Q: What does ML-r2SCAN meta-GGA give for the SmSF (001) surface (space group P4/nmm, No. 129) (remark: 4f levels left out)?
A: The estimated surface gap is 1.67 eV.

Task: estimate the ML-r2SCAN+rVV10 result for the (001) surface of indium tin sulfide (In<sub>2</sub>SnS) (space group I-42d, No. 122).
Answer: estimated surface gap 0.17 eV

Task: estimate the ML-r2SCAN meta-GGA result for the (001) surface of sodium aluminum zirconium nitride (NaAlZr<sub>2</sub>N<sub>4</sub>) (space group Cmcm, No. 63).
Answer: estimated surface gap 1.17 eV

Q: What does ML-r2SCAN+rVV10 give for the (010) surface of barium bismuth aluminum sulfide (Ba<sub>2</sub>BiAlS<sub>5</sub>) (space group Cmc2<sub>1</sub>, No. 36)?
A: The estimated surface gap is 1.70 eV.

Q: What does ML-r2SCAN+rVV10 give for the (001) surface of NiAs6F2 (space group C2/m)?
A: The estimated surface gap is 0.64 eV.

Task: estimate the ML-r2SCAN+U+rVV10 result for the (110) surface of rubidium cobalt chloride (Rb<sub>3</sub>CoCl<sub>5</sub>) (space group I4/mcm, No. 140).
Answer: estimated surface gap 3.24 eV

Q: What does ML-r2SCAN+U give for the BaNa<sub>2</sub>MnV<sub>2</sub>O<sub>8</sub> (0001) surface (space group P-3, No. 147)?
A: The estimated surface gap is 2.66 eV.

Task: estimate the ML-r2SCAN meta-GGA result for the CuAl<sub>3</sub>P<sub>2</sub>In<sub>2</sub> (101) surface (space group P-4m2, No. 115).
Answer: estimated surface gap 0.62 eV

Task: estimate the ML-r2SCAN+rVV10 result for the (10-1) surface of calcium tin phosphide (Ca<sub>3</sub>Sn<sub>2</sub>P<sub>4</sub>) (space group P2<sub>1</sub>/c, No. 14).
Answer: estimated surface gap 0.98 eV

Q: What does ML-r2SCAN meta-GGA give for the (10-2) surface of copper(II) metasilicate (CuSiO<sub>3</sub>) (space group P2<sub>1</sub>/c, No. 14)?
A: The estimated surface gap is 0.98 eV.

Q: What does ML-r2SCAN meta-GGA give for the (20-1) surface of ZrScHF8 (space group P-1)?
A: The estimated surface gap is 6.11 eV.

Q: What does ML-r2SCAN+U give for the SrMo<sub>2</sub>(S<sub>2</sub>O<sub>7</sub>)<sub>2</sub> (001) surface (space group P-1, No. 2)?
A: The estimated surface gap is 2.88 eV.

Q: What does ML-r2SCAN meta-GGA give for the (100) surface of Ba2Cu(AsSe4)2 (space group C2/m)?
A: The estimated surface gap is 0.41 eV.

Q: What does ML-r2SCAN meta-GGA give for the (001) surface of lithium cobalt platinum sulfide (LiCoPtS<sub>4</sub>) (space group Imma, No. 74)?
A: The estimated surface gap is 0.36 eV.

Q: What does ML-r2SCAN meta-GGA give for the BiGaSO<sub>6</sub> (0001) surface (space group P-31c, No. 163)?
A: The estimated surface gap is 2.96 eV.

Task: estimate the ML-r2SCAN meta-GGA result for the (100) surface of cadmium metatitanate (CdTiO<sub>3</sub>) (space group P2<sub>1</sub>/m, No. 11).
Answer: estimated surface gap 3.29 eV